| Crystal | Symmetry | Functional | Surface energy [J/m²] |
|---|---|---|---|
| CaAlH5 (110) | Pbcm | ML-r2SCAN | 0.50 |